Estimated by a model fitted to DFT

compound & symmetry & system & functional & result \\
\hline
alpha-quartz SiO2 & - & Sn occupying one Si site paired with N at an interstitial site at nearest-neighbour distance & ML-estimated HSE06 & pair binding energy (Sn_Si(0) + N_i(-1) → Sn_Si–N_i(-1)) 0.67 eV \\
wurtzite GaN & P63mc & F_N-Ni_i pair & estimated HSE06 & charge-neutral pair binding energy 0.75 eV \\
cubic In2O3 & - & Be atom occupying an In site paired with C replacing an In atom & surrogate HSE06 & E_B (neutral) 2.35 eV \\
β-Si3N4 & P63/m & single Zn atom replacing Si and Zn on the Si sublattice side by side & ML-HSE06 & binding energy (positive if they attract) (Zn_Si(-1) + Zn_Si(-1) → Zn_Si–Zn_Si(-2)) 0 eV \\
zinc-blende GaP & - & nearest-neighbor pair of a Cl_P substitution and C substituting for P & ML-HSE06 & complex binding energy for total charge -1 0.22 eV \\
diamond-cubic Ge & - & Sn on the Ge site next to substitutional Zn on the Ge sublattice & estimated HSE06 & binding energy (attraction positive) for Sn_Ge(0) + Zn_Ge(-2) + h⁺ → Sn_Ge–Zn_Ge(-1) 0.1 eV \\
α-Al2O3 & - & complex of an iron interstitial and a manganese interstitial & ML-HSE06 & equilibrium binding energy at the conduction band's bottom 0.86 eV \\
monoclinic HfO2 & P21/c & one La atom in place of a host Hf atom adjacent to Ni at an interstitial site & estimated HSE06 & charge-neutral pair binding energy 3.11 eV \\
bulk 2H-WS2 & - & Lu on the W site next to O substituting for S & surrogate HSE06 & binding energy at E_F = mid-gap 0.66 eV \\
Si-I & - & one Co atom in an interstitial position next to a single Be interstitial & estimated HSE06 & binding energy of the pair in charge state +1 0.59 eV \\
monoclinic ZrO2 & - & Ag atom occupying a Zr site paired with Cl on the O site & surrogate HSE06 & binding energy (positive if they attract) (Fermi level at mid-gap) 1.88 eV \\
cubic Y2O3 & Ia-3 & first-neighbour pair formed by the K_i defect and Fe substituting for Y & ML-HSE06 & complex binding energy for total charge +3 -0.15 eV \\
beta-Ga2O3 & - & Cd on Ga's site next to interstitial Ga & surrogate HSE06 & fixed-charge binding energy (q = +2) 1.81 eV \\
SiGe, ordered as zinc blende (the real alloy is random) & - & nearest-neighbour configuration of the Bi-on-Si substitution and Al occupying one Ge site & surrogate HSE06 & energy gain upon Al_Ge(-1) + Bi_Si(+1) → Al_Ge–Bi_Si(0) 0.62 eV \\
sphalerite-type CdTe & - & complex of interstitial Co and Cl substituting for Te at nearest-neighbour separation & surrogate HSE06 & neutral complex dissociation energy 0.09 eV \\
2H-MoS2 & - & complex of aluminum at a molybdenum site and substitutional hafnium on the molybdenum sublattice & ML-estimated HSE06 & binding energy of the pair in charge state -1 0.3 eV \\
cubic Sc2O3 & - & In on Sc's site next to interstitial Cu & ML-HSE06 & neutral binding energy 0.31 eV \\
wurtzite AlN & P63mc & Li on Al's site next to interstitial Fe & ML-HSE06 & binding energy for E_F pinned at the valence band's top 1.95 eV \\
rutile GeO2 & - & Li_i defect with an interstitial H atom as its nearest neighbour & surrogate HSE06 & binding energy of the pair in charge state +2 -0.21 eV \\
4H-SiC & - & Ga on C's site next to interstitial Cu & ML-HSE06 & binding energy (positive if they attract) (between neutral defects) 2.56 eV \\
zinc-blende InP & F-43m & nearest-neighbour configuration of N on the P sublattice and Sn substituting for In & surrogate HSE06 & energy lowering upon pairing, N_P(0) + Sn_In(+1) + 2 e⁻ → N_P–Sn_In(-1) 0.02 eV \\
hafnon, HfSiO4 & - & one Si atom in place of a host Hf atom directly beside the Br-on-O substitution & ML-estimated HSE06 & binding energy (positive if they attract) (Br_O(+1) + Si_Hf(+2) → Br_O–Si_Hf(+3)) 0.97 eV \\
B4 ZnO & - & C on O's site next to Mn on Zn's site & ML-HSE06 & complex binding energy for total charge 0 0.68 eV \\
zircon-type ZrSiO4 & - & nearest-neighbor pair of a titanium atom occupying a zirconium site and iron replacing a silicon atom & ML-predicted HSE06 & binding energy (positive if they attract) (Fe_Si(-2) + Ti_Zr(-1) → Fe_Si–Ti_Zr(-3)) -0.31 eV \\